# ML estimates

orthorhombic BaSrCa2O4(110) surface (Imma) (from the bulk band edges) was studied in ML-HSE06, where its ionization energy equals 4.22 eV.
rhombohedral Sr2SCl2 (R-3m) was studied in ML-r²SCAN+rVV10, where its hole mass equals 2.38 m_e.
monolayer WSSe (S side down) on Au(100) was studied in ML-r²SCAN+rVV10 with HSE06 band edges (remark: this method failed a lab check), where its electron barrier equals 0.66 eV.
amorphous Si0.59B0.41O1.328N0.311 was studied in ML-r²SCAN+rVV10 (remark: a learned potential made the glass), where its Young's modulus equals 66 GPa.
rhombohedral BaGeF6 (R-3) was studied in ML-r²SCAN, where its hole mass equals 9.4 m_e.
Within ML-HSE06 + spin-orbit coupling, an AlGaP (Al content 56.25%)/InAlP (In content 56.25%) heterostructure on a (001) GaAs substrate (remark: this method failed a lab check) is found to have a hole barrier from the first layer into the second of 0.08 eV.
Within ML-r²SCAN+rVV10 with HSE06 band edges, InOF(011) covered by Au(111) (remark: this method failed a lab check) is found to have an electron barrier of 0.54 eV.
Within ML-r²SCAN, Mo3Zn on amorphous HfO2 with 7 O/nm² between them (remark: a learned potential made the glass; this method failed a lab check) is found to have an effective work function of 4.54 eV.
Within ML-r²SCAN, cubic Ce4CoCd (F-43m) is found to have a predicted band gap of 0.00 eV.
the W host with Mg solute at T = 400 K was studied in ML-r²SCAN, where its free energy of segregation to grain boundaries equals -0.85 eV.
Within ML-r²SCAN+rVV10 with HSE06 band edges, the interface between Ru(0001) and SrO-terminated SrTiO3(001) is found to have an electron barrier of 1.31 eV.
Within ML-r²SCAN, amorphous Cu32Zr29Mo26N13 (at.%) (remark: a learned potential made the glass) is found to have a density of 7.99 g/cm³.
Within ML-r²SCAN+rVV10, NaCl(110) deposited on ZrRu(110) (remark: this method failed a lab check) is found to have a work of separation of 1.01 J/m².
cubic Na10CaSn12 (I-43m) was studied in ML-r²SCAN+rVV10, where its mean lattice thermal conductivity with one isotope of each element at 300 K by the Boltzmann equation in r2SCAN equals 0.56 W/(m K).
Within an ML model of a learned potential, amorphous (SiO2)0.788(Al2O3)0.152(Y2O3)0.061 is found to have a density of 2.59 g/cm³.
Within ML-PBE0, monoclinic RbReO4 (P21/c) is found to have an electronic permittivity of 2.35.
Within ML-r²SCAN, an amorphous SiO2/HfO2 gate stack with 10.9×10¹⁴ cations/cm² in its TbO_x dipole layer (remark: a learned potential made the glass; this method failed a lab check; the HfO2 is largely crystalline) is found to have a threshold shift of -0.410 V.
amorphous (SiO2)0.561(Na2O)0.259(Lu2O3)0.18 was studied in ML-r²SCAN (remark: a learned potential made the glass), where its static dielectric constant equals 8.0.
P4/mmm CoPt(001) on I-42d MgSiAs2(101), fit 2 was studied in ML-r²SCAN+rVV10 (remark: this method failed a lab check), where its work of separation equals 2.50 J/m².
Within ML-r²SCAN+rVV10, the (10-1) surface of SrSn2P2 (P21/m) (from the bulk band edges) is found to have an ionization energy of 3.81 eV.
Within ML-r²SCAN, orthorhombic PbC2O4·2H2O (Pnma) is found to have an energy of formation of -1.19 eV/atom.
Within ML-r²SCAN+rVV10, PdTe2/1L SnSe is found to have a unrelaxed work of separation of 0.43 J/m².
amorphous ZnO–In2O3–SnO2 (60.2 mol% ZnO, 20.5 mol% In2O3, 19.3 mol% SnO2) was studied in ML-r²SCAN (remark: a learned potential made the glass), where its static dielectric constant equals 14.9.
tetragonal CoGaAs (P4/nmm) was studied in ML-HSE06, where its predicted band gap equals 0.00 eV.
Within ML-r²SCAN, amorphous (Ta2O5)0.61(Al2O3)0.25(Nb2O5)0.14 (remark: a learned potential made the glass) is found to have a static dielectric constant of 15.3.
Within ML-r²SCAN, CaLaGeRh3 (P312) is found to have a bulk modulus of 113 GPa.
a Ba0.5Sr0.5Hf0.25Sn0.75O3/BaSn0.5Ge0.5O3 heterostructure on a (001) YInO3 substrate was studied in an ML model of a dielectric-dependent hybrid + spin-orbit coupling (remark: this method failed a lab check), where its electron barrier from the first layer into the second equals -2.70 eV.
monoclinic Mg3Zn6Cd2HgSe12 (Cm) was studied in ML-HSEsol (remark: without LO-TO splitting), where its top optical phonon equals 307 cm-1.
Ni/Zn site exchange in orthorhombic Sr2NiZn3 (Fmmm) (charge: 0) was studied in ML-r²SCAN, where its energy to exchange two nearby atoms equals 0.13 eV.
orthorhombic Fe2(TaO4)(OH) (Pmm2) was studied in ML-r²SCAN+U, where its bulk modulus equals 157 GPa.
Within ML-r²SCAN with HSE06 band edges, the Mg2Y–O-terminated diamond(111) interface (remark: this method failed a lab check) is found to have an electron barrier of 4.26 eV.
Within ML-r²SCAN, tetragonal YNiSn3 (I4mm) is found to have a predicted band gap of 0.00 eV.